crystal & symmetry & method & result \\
\hline
Ce2 K3 Sc1 Se6 & C2/m & ML-r2SCAN+rVV10 & formation energy -1.98 eV/atom \\
Ca3 Ge3 La2 O13 Zn1 & Ia$\bar{3}$d & ML-HSE06 hybrid DFT & predicted band gap 4.76 eV \\